Surrogate-model predictions

ML-estimated r2SCAN+rVV10 predicts that a Zr(10-10)/Mg2V2O7(001) junction (remark: this method failed a lab check: work of separation) has an interface separation energy of 3 J/m^2.